ML estimates for real and hypothetical materials.

Within ML-r2SCAN, YZnTe2 (Amm2) is found to have an electron-phonon resistivity at 300 K of 55 μΩ·cm.
Within ML-r2SCAN, a (10-13) slab of PtSn3 (P63/mmc) is found to have a work function of 4.3 eV.
Within ML-r²SCAN with HSE06's shift, a-S79Sb13Te8 (remark: a learned potential made the glass; this method failed a lab check) is found to have an estimated Tauc optical gap of 1.6 eV.
CaHf0.5Zr0.5O3/BaGe0.75Ti0.25O3, strained to BaSn0.5Ti0.5O3 (001) was studied in an ML model of a dielectric-dependent hybrid + spin-orbit coupling (remark: this method failed a lab check), where its valence band discontinuity ΔE_v (positive if higher in CaZr0.5Hf0.5O3) equals -0.6 eV.
Mg6Ti2V6B5Ir11 (P-62m) was studied in ML-r2SCAN, where its ΔE_f equals -0.6 eV atom⁻¹.
the Li3PO4(110) (lithiophosphate type)–NiAl(110) interface was studied in ML-r²SCAN+rVV10 with HSE06 band edges, where its n-type SBH equals 4.5 eV.
Within ML-r2SCAN, an isolated W solute atom in ruthenium (P63/mmc) is found to have a ΔH_sol (elemental solute reference) of -0.2 eV.
Within ML-r²SCAN+rVV10, Sc4SiB4S (P-6m2) is found to have a plasma frequency ω_p of 3.6 eV.
Within ML-r2SCAN, MnNi5Ga2 (I4/mmm) is found to have a ΔE_f of -0.3 eV atom⁻¹.
Within ML-r²SCAN+rVV10, a-Al2O3-MgO-B2O3 (33.3 mol% MgO and 6.7 mol% B2O3, balance Al2O3) (remark: a learned potential made the glass) is found to have a density (d) of 3.0 g/cc.
An isolated Co solute atom in aluminum (Pm-3n) was studied in ML-r2SCAN, where its ΔH_sol (elemental solute reference) equals -0.9 eV.
Within ML-r2SCAN, the point defect V_F× in TlAg2NiF8 (P2/m) (F-rich conditions) is found to have a defect formation enthalpy ΔH_f of 2.1 eV.
Within ML-r²SCAN+rVV10 with HSE06 band edges, Ba on Rb's site in Rb4PtP2 (R-3m) (in the growth that favours it most) (remark: further charges may be stable) is found to have a formation energy ΔE_f with the Fermi level at the center of the bandgap of 0.1 eV.
Y3Ag2Zn (P-3m1) was studied in ML-r2SCAN, where its incompressibility equals 70 GPa.
Within ML-r²SCAN+rVV10, the (11-1) surface of K5Re(CN)6 (C2/m) is found to have an ionization potential of 4.4 eV.
Within ML-r2SCAN, the (211) surface of CaPt4Si2 (P42/mnm) is found to have a work function of 4.4 eV.
Within ML-r2SCAN, a (112) slab of Hf2Mo2N3 (C2/m) is found to have a surface energy σ of 1.8 J/m².
a-Au72N18H10 (2.469 g/cc) was studied in ML-r²SCAN+rVV10 (remark: a learned potential made the glass), where its Young's modulus E equals 86 GPa.
Within ML-r2SCAN, KNa5AlAs3 (P-1) is found to have an incompressibility of 24 GPa.
amorphous Si94Mg6 oxynitride with 41% N was studied in ML-r²SCAN+rVV10 (remark: a learned potential made the glass), where its density (d) equals 2.7 g/cc.
Within ML-r2SCAN, the (023) surface of ZnGa2O5 (Cmcm) is found to have an ionization potential of 6.4 eV.
Within ML-HSE06 + spin-orbit coupling, Zn0.0625Cd0.9375Se/ZnTe on In0.0625Ga0.9375Sb(001) (remark: this method failed a lab check) is found to have a conduction band discontinuity ΔE_c (positive if higher in ZnTe) of 1.3 eV.
Within ML-r²SCAN with HSE06 band edges, the Ca5Au2/InAlP2(110) interface (remark: this method failed a lab check) is found to have an n-type SBH of 0.9 eV.
Within ML-HSE06, CsTe3Se (P-1) is found to have an estimated band gap E_g of 0.9 eV.